formula  space group  functional  result
triclinic Cl₅In₂S₈Sb₄Tc  #2  ML-hybrid DFT (HSE06)  predicted band gap 2.08 eV
Pd alloyed with Be (T = 700 K)  -  ML-DFT (r2SCAN)  free energy of segregation to grain boundaries -0.52 eV